Estimates for ideal, clean interfaces

## tetragonal CuMnAs (001)/orthorhombic SrHfO₃ (101) junction
surrogate r2SCAN+rVV10 results
remark: this method failed a lab check: work of separation
ideal work of separation: 1.42 J m-2